Rough figures, taken from calculations and perturbed at random.

The short answer is that the approximate HSE06 + SOC barrier height for electrons going from Cd₀.₆₂₅Mg₀.₃₇₅S₀.₅₆₂₅Te₀.₄₃₇₅ to Cd₀.₇₅Mg₀.₂₅Se for a Cd₀.₆₂₅Mg₀.₃₇₅S₀.₅₆₂₅Te₀.₄₃₇₅/Cd₀.₇₅Mg₀.₂₅Se heterostructure grown on CdS₀.₅₆₂₅Se₀.₄₃₇₅(001) is -0.2 eV.
Density functional theory with approximate HSE06 hybrid DFT puts the (3-/4-) charge transition level above the VBM for Mg on In's site next to a vacancy of In in bixbyite In2O3 (Ia-3) (remark: Mg_In–v_In(-4) may not be converged) at 2.37 eV.
The migration energy barrier along the [0 0 1] direction obtained with approximate HSE06 hybrid DFT for Ptᵢ migration in zircon-type HfSiO₄ (doubly positive) is 0.78 eV.
The approximate HSE06 hybrid DFT data give the pair binding energy (positive if bound) for neutral pair from neutral constituents for the F_S–V_S center in 2H-MoS₂ (P6₃/mmc) as 0.59 eV.
The impurity-vacancy binding energy (positive for attraction) for Si migration by the vacancy mechanism in Al (Fm-3m, fcc, on Al's site, paired with a vacancy of Al), according to approximate r2SCAN meta-GGA, is about 0.14 eV.
With the approximate HSE06 hybrid DFT functional, the maximum saddle-point energy of jumps in which the solute moves for Be migration by the vacancy mechanism in InP (F-43m, zinc-blende, on In's site, paired with a vacancy of In, charge -4) (remark: The guest and the vacancy have formal charges of one sign, so they may repel, and be kept together only by the definition) works out to 1.7 eV.
